Machine-learning estimates, not calculations

Q: What does ML-r2SCAN+rVV10 give for Fm-3m Al(111) on Pmn21 AgCu2PS4(010) (remark: this method failed a lab check: work of separation)?
A: The ideal work of separation is 0.79 J/m^2.

Task: estimate the ML-r2SCAN+rVV10 result for a C2/m AlNbO₄(110)/I4₁/amd TiO₂(101) stack.
Answer: ideal work of separation 0.95 J/m^2

Q: What does ML-r2SCAN+rVV10 give for an Im3̄m Na(100)/P4/nmm LaSF(001) stack (remark: this method failed a lab check: work of separation)?
A: The ideal work of separation is 0.63 J/m^2.

Task: estimate the ML-r2SCAN+rVV10 result for a Fm3̄m LaSb(100)/P6₃/mmc MoS₂(0001) stack (remark: this method failed a lab check: work of separation).
Answer: ideal work of separation 0.42 J/m^2

Q: What does ML-r2SCAN+rVV10 give for a Cmcm NiB(111)/I4/mmm NbPd₃(001) stack?
A: The ideal work of separation is 4.04 J/m^2.

Task: estimate the ML-r2SCAN+rVV10 result for a P3̄m1 Ag₂F(011̄1)/P4₂/mnm GeO₂(110) stack (remark: this method failed a lab check: work of separation).
Answer: ideal work of separation 1.78 J/m^2

Task: estimate the ML-r2SCAN+rVV10 result for I4/mmm NbPd3(112) on P6/mmm YCu5(10-10).
Answer: ideal work of separation 3.32 J/m^2

Q: What does ML-r2SCAN+rVV10 give for Fd-3m Ti2C(100) on Fm-3m TiN(100)?
A: The ideal work of separation is 4.46 J/m^2.

Task: estimate the ML-r2SCAN+rVV10 result for a Fd3̄m LuRh₂(111)/P4₂/mnm IrO₂(100) stack.
Answer: ideal work of separation 5.28 J/m^2

Task: estimate the ML-r2SCAN+rVV10 result for a P6₃mc ZnO(112̄0)/Pnna BiNbO₄(100) stack.
Answer: ideal work of separation 1.48 J/m^2

Task: estimate the ML-r2SCAN+rVV10 result for R-3m Sr2NI(0001) on Fm-3m Rb2SnCl6(111).
Answer: ideal work of separation 0.15 J/m^2

Task: estimate the ML-r2SCAN+rVV10 result for Pm-3m MgAu(100) on Im-3m Na(111).
Answer: ideal work of separation 1.56 J/m^2

Task: estimate the ML-r2SCAN+rVV10 result for C2/m BiSe2(100) on P4/nmm LaCuOSe(102).
Answer: ideal work of separation 0.74 J/m^2

Q: What does ML-r2SCAN+rVV10 give for P-6m2 LiPd(10-10) on Pnma CaZrO3(001) (remark: this method failed a lab check: work of separation)?
A: The ideal work of separation is 1.37 J/m^2.

Q: What does ML-r2SCAN+rVV10 give for a Fd3̄m LuIr₂(100)/Pm3̄m FeCo(110) stack?
A: The ideal work of separation is 3.99 J/m^2.

Task: estimate the ML-r2SCAN+rVV10 result for a P6₃/mmc Sr(101̄0)/P3̄m1 CaZn₂As₂(0001) stack (remark: this method failed a lab check: work of separation).
Answer: ideal work of separation 1.41 J/m^2

Task: estimate the ML-r2SCAN+rVV10 result for a Fd3̄m LaRh₂(100)/I4/mmm Sr₄As₂O(001) stack (remark: this method failed a lab check: work of separation).
Answer: ideal work of separation 1.64 J/m^2

Task: estimate the ML-r2SCAN+rVV10 result for a Fm3̄m HfC(100)/Cmcm Fe₃Al₂Si₄(021) stack.
Answer: ideal work of separation 2.62 J/m^2

Task: estimate the ML-r2SCAN+rVV10 result for Cmcm NiB(010) on Pn-3m Cu2O(110) (remark: this method failed a lab check: work of separation).
Answer: ideal work of separation 2.02 J/m^2

Q: What does ML-r2SCAN+rVV10 give for a F4̄3m NbFeSb(110)/P3₂21 SiO₂(011̄1) stack?
A: The ideal work of separation is 1.6 J/m^2.

Q: What does ML-r2SCAN+rVV10 give for Pm-3m TiRu(100) on I4/mcm CsN3(110) (remark: this method failed a lab check: work of separation)?
A: The ideal work of separation is 0.58 J/m^2.

Task: estimate the ML-r2SCAN+rVV10 result for the interface between Ni(001) and AlPO₄(101̄2) (berlinite structure) (remark: this method failed a lab check: a work of adhesion's change between two substrates).
Answer: ideal work of separation 1.11 J/m^2

Q: What does ML-r2SCAN+rVV10 give for a P6₃/mmc Er(101̄0)/Cmcm NbB(111) stack?
A: The ideal work of separation is 3.45 J/m^2.

Task: estimate the ML-r2SCAN+rVV10 result for a P6/mmm BaAg₅(101̄0)/P6₃/mmc Sr(0001) stack.
Answer: ideal work of separation 1.52 J/m^2

Task: estimate the ML-r2SCAN+rVV10 result for a Fm3̄m ZrC(100)/P6₃mc GaN(101̄0) stack (remark: this method failed a lab check: work of separation).
Answer: ideal work of separation 1.92 J/m^2

Task: estimate the ML-r2SCAN+rVV10 result for a P6̄m2 NbN(101̄0)/Fd3̄m LuIr₂(110) stack.
Answer: ideal work of separation 3.02 J/m^2

Task: estimate the ML-r2SCAN+rVV10 result for a Cmcm ScSi(010)/I4₁/amd Sn(100) stack.
Answer: ideal work of separation 1.7 J/m^2

Task: estimate the ML-r2SCAN+rVV10 result for Cmcm Gd3NbO7(010) on Fm-3m NaF(100).
Answer: ideal work of separation 0.61 J/m^2

Q: What does ML-r2SCAN+rVV10 give for a Fm3̄m Au(100)/Fm3̄m PrH₂(111) stack?
A: The ideal work of separation is 2.14 J/m^2.

Q: What does ML-r2SCAN+rVV10 give for a R3̄m KBiS₂(101̄4)/Fd3̄m ZnGa₂O₄(100) stack?
A: The ideal work of separation is 0.95 J/m^2.

Task: estimate the ML-r2SCAN+rVV10 result for Cmcm TiSi2(010) on Fm-3m Pd(100).
Answer: ideal work of separation 4.48 J/m^2

Task: estimate the ML-r2SCAN+rVV10 result for a P4/mcc NbTe₄(100)/P6₃/mmc Ru(0001) stack.
Answer: ideal work of separation 1.8 J/m^2